Surrogate-model predictions

When a Mo(100)/CaWO₄(001) stack is calculated with ML-estimated r2SCAN+rVV10 (remark: this method failed a lab check: work of separation), the interfacial work of separation is 1.76 J/m².
We ran ML-estimated r2SCAN+rVV10 on a Th(100)/MoN(101̄0) stack and found that its interfacial work of separation is 3.4 J/m².